Learned estimates of DFT results for possibly hypothetical materials (not simulated directly)

ML-r2SCAN meta-GGA run on CrMnFe6 in R-3m finished: unscreened plasma frequency = 3.73 eV
ML-r2SCAN meta-GGA run on Au₃PdSr₂As₄ in P4̄m2, No. 115 finished: unscreened plasma frequency = 3.76 eV
ML-r2SCAN meta-GGA run on Ru₆W₂B in P3̄, No. 147 finished: unscreened plasma frequency = 3.54 eV
ML-r2SCAN meta-GGA run on CaTc₂ in Pnma, No. 62 finished: unscreened plasma frequency = 3.17 eV
ML-r2SCAN meta-GGA run on In₉Y₂Zr in P4/mmm, No. 123 finished: unscreened plasma frequency = 5.44 eV
ML-r2SCAN meta-GGA run on Ga₃Ti₆Sc₅Sb₄ in Cmce, No. 64 finished: unscreened plasma frequency = 1.51 eV
ML-r2SCAN meta-GGA run on Sr2Pd6AlAs in R-3m finished: unscreened plasma frequency = 1.66 eV
ML-r2SCAN meta-GGA run on Y4Ir2Ag in R-3m finished: unscreened plasma frequency = 3.88 eV
ML-r2SCAN meta-GGA run on Al₃Pt₇ in C2/m, No. 12 finished: unscreened plasma frequency = 3.33 eV
ML-r2SCAN meta-GGA run on Rh₂Sc₃Sb₃ in Cmcm, No. 63 finished: unscreened plasma frequency = 2.40 eV
ML-r2SCAN meta-GGA run on Au₁₂Ru₆Sn₁₅Hf₅ in P6/mmm, No. 191 finished: unscreened plasma frequency = 2.49 eV
ML-r2SCAN meta-GGA run on Ru₇V₄₀MnSc₇La in R3m, No. 160 finished: unscreened plasma frequency = 2.05 eV
ML-r2SCAN meta-GGA run on Sc₂Pd₃Ba in P6/mmm, No. 191 finished: unscreened plasma frequency = 3.91 eV
ML-r2SCAN meta-GGA run on CuPtSrGe₂ in I4̄m2, No. 119 finished: unscreened plasma frequency = 5.36 eV
ML-r2SCAN meta-GGA run on Pd₂Ag₇Se₂F₈ in C2/m, No. 12 finished: unscreened plasma frequency = 1.68 eV
ML-r2SCAN meta-GGA run on Hf2Ti3Nb2N7 in Im-3m finished: unscreened plasma frequency = 7.29 eV
ML-r2SCAN meta-GGA run on ZnPd₂Sc₄ in R3̄m, No. 166 finished: unscreened plasma frequency = 3.16 eV
ML-r2SCAN, from the Fermi surface run on WTaGe in P6̄2m, No. 189 finished: average plasma frequency ω_p = 2.38 eV
ML-r2SCAN meta-GGA run on AuIn₄Pt in Immm, No. 71 finished: unscreened plasma frequency = 6.72 eV
ML-r2SCAN meta-GGA run on Cu₆CrW in P4/mmm, No. 123 finished: unscreened plasma frequency = 3.53 eV
ML-r2SCAN meta-GGA run on YNiAuZn in F-43m finished: unscreened plasma frequency = 6.04 eV
ML-r2SCAN meta-GGA run on Ru₂Li₃O₈ in R3̄m, No. 166 finished: unscreened plasma frequency = 0.86 eV
ML-r2SCAN meta-GGA run on Ir₂Rh₄Mg₃ in Amm2, No. 38 finished: unscreened plasma frequency = 4.24 eV
ML-r2SCAN meta-GGA run on Al₃Ta₄Hf₂C₃ in C2/c, No. 15 finished: unscreened plasma frequency = 3.26 eV
ML-r2SCAN meta-GGA run on Rh₃PdCo₂GaAl₂Mn₃ in F4̄3m, No. 216 finished: unscreened plasma frequency = 3.97 eV
ML-r2SCAN meta-GGA run on Al₃Ti₁₀Zr₄Ge₄ in P3̄1c, No. 163 finished: unscreened plasma frequency = 1.86 eV
ML-r2SCAN+rVV10 run on Bi₄Zr₃Y₁₁Sr₉As₁₉ in Cmmm, No. 65 finished: unscreened plasma frequency = 2.08 eV
ML-r2SCAN meta-GGA run on AgCaGe in Fddd, No. 70 finished: unscreened plasma frequency = 2.95 eV
ML-r2SCAN+rVV10 run on NaTi5Te10 in P-1 finished: unscreened plasma frequency = 1.70 eV
ML-r2SCAN meta-GGA run on Ir₂Ni₆Er₃ in Im3̄m, No. 229 finished: unscreened plasma frequency = 2.27 eV
ML-r2SCAN, from the Fermi surface run on Al₄CoFe₃ in I4/mmm, No. 139 finished: average plasma frequency ω_p = 2.99 eV
ML-r2SCAN, from the Fermi surface run on Pd₃Ta in Cm, No. 8 finished: average plasma frequency ω_p = 3.75 eV